# Output of a DFT surrogate (not first-principles results)

| Crystal | Space group | Theory | Result |
|---|---|---|---|
| Rh₂NbSi | P4/mmm | ML-r²SCAN | bulk modulus B 254 GPa |
| In₅PdMg₆ | Cmmm | ML-r²SCAN | bare plasma frequency ωpl 7.40 eV |